Read every value below as a machine-learned estimate of what the stated method would give, not as a calculation or measurement. Some random noise has been added.

Here the binding energy (positive if they attract) (between neutral defects) for an arsenic atom occupying an oxygen lattice site next to a phosphorus atom occupying an oxygen lattice site (AsO–PO) in θ-Al2O3 (C2/m) is given by ML-predicted HSE06 as about 0.9 eV.
Note on the Te3V cluster in Si (remark: all defects neutral): total cluster binding energy with ML-predicted HSE06 is 8.4 eV.
At the ML-predicted r2SCAN level, the dopant segregation energy (best interface site relative to the semiconductor interior, negative if the interface is preferred) for an extra Ta atom between lattice sites at the plane of contact between La and Si(111) (remark: an idealized interface) is -1.0 eV.
In ML-predicted HSE06, the E_bind (isolated defects minus complex) for neutral pair from neutral constituents associated with P on O's site next to Se on O's site in rutile SnO2 (P42/mnm) is 0.8 eV.
Result for As on Se's site next to Zr on Zn's site in zinc-blende ZnSe (F-43m), ML-predicted HSE06 level, binding energy of the complex (neutral defects, positive = bound): about 2.9 eV.
The ML-predicted r2SCAN number for the work of separation (relaxed separated slabs minus the joined interface, per unit area, with the impurity on its preferred side) of a layer of AgMg(110) on a substrate of Mg-terminated MgB2(0001) with F at a coverage of 1/2 ML sandwiched between them (remark: not checked against measurements) is 0.96 J/m^2.
The ML-predicted HSE06 value of the E_bind (positive means attraction) for neutral pair from neutral constituents for Pd at an interstitial site adjacent to Sc at an interstitial site (Pdᵢ–Scᵢ) in ZnO is 2.1 eV.
The predicted segregation energy per dopant atom for an interface between CaGe and Si(110) containing Cu at an interstitial site (remark: an idealized interface), using ML-predicted r2SCAN, is -1.40 eV.
For the binding energy (positive if they attract) (between neutral defects) for the As_N–W_B complex in cubic BN (boron nitride) (F-43m), the ML-predicted HSE06 value is 0.0 eV.
The predicted interface segregation energy (lowest-energy interface site minus semiconductor bulk site) for Pd at an interstitial site at the interface between Zr0.9Y0.1O1.95 and Si(001) (remark: an idealized interface; a learned potential made the glass), using ML-predicted r2SCAN, is about -0.3 eV.
Here the work of separation (relaxed separated slabs minus the joined interface, per unit area, with the impurity on its preferred side) for W(110) bonded to tetragonal zirconia-type ZrO2(101) with Si at 0.20 monolayer coverage in between (remark: not checked against measurements) is given by ML-predicted r2SCAN as about 0.9 J/m^2.
With the ML-predicted r2SCAN+rVV10 functional, the work of separation (relaxed separated slabs minus the joined interface, per unit area, with the impurity on its preferred side) for the Sn(100)/Hf-terminated SrHfO3(101) boundary decorated with H impurities at 6.0e14 cm⁻² (remark: this method failed a lab check: a work of adhesion's change between two substrates) works out to about 0.4 J/m^2.
